Estimates for ideal, clean interfaces

compound; method; remark; result
lead(001)/Si-terminated A15-structured trivanadium silicide (111) stack; estimated r2SCAN+rVV10; this method has passed no lab check, and failed one on pairs that react; interfacial cleavage energy 1.78 J/m2
orthorhombic indium(I) bromide (110) on orthorhombic silver metasilicate (010); estimated r2SCAN+rVV10; -; work of separation (WoS) 0.97 J/m2
cubic cadmium fluoride (111) on cubic barium fluoride (111); estimated r2SCAN+rVV10; -; work of separation (WoS) 0.5 J/m2
silver(111)/C49-structured zirconium disilicide (001) stack; estimated r2SCAN+rVV10; this method has passed no lab check, and failed one on pairs that react; interfacial cleavage energy 2.01 J/m2
P6/mmm ThIr5(0001) on Pm-3m Cu3Au(100); estimated r2SCAN+rVV10; -; work of separation (WoS) 4.53 J/m2
tetragonal ditungsten boride (001) on orthorhombic Bi₂Al₄O₉(100); estimated r2SCAN+rVV10; this method failed a lab check: work of separation; work of separation (WoS) 0.76 J/m2
P4/mmm TaRu(101) on P-3m1 TiS2(0001); estimated r2SCAN+rVV10; this method failed a lab check: work of separation; work of separation (WoS) 2.47 J/m2
tetragonal Ta₂Se(001) on orthorhombic titanium monosilicide (110); estimated r2SCAN+rVV10; -; work of separation (WoS) 0.7 J/m2